Surrogate-model predictions

An oxygen interstitial paired with a carbon dopant on an oxygen site (O_i–C_O) in alpha-Al2O3 in R-3c was studied in estimated HSE06, where its binding energy (positive if they attract) (between neutral defects) equals 3.3 eV. A gallium divacancy (V_Ga–V_Ga) in beta-Ga2O3 was studied in ML-HSE06, where its binding energy (positive if they attract) (v_Ga(-1) + v_Ga(+1) → v_Ga–v_Ga(0)) equals 1.35 eV. Te on O's site next to interstitial Cu in bixbyite In2O3 in Ia-3 was studied in surrogate HSE06, where its binding energy (positive if they attract) (Fermi level at the host's own trapped hole's level) equals -2.96 eV. Within ML-predicted HSE06, a carbon dopant on an oxygen site paired with an arsenic dopant on a zirconium site (C_O–As_Zr) in baddeleyite (ZrO2) is found to have a binding energy (positive if they attract) (As_Zr(-1) + C_O(-2) → As_Zr–C_O(-3)) of 0.44 eV.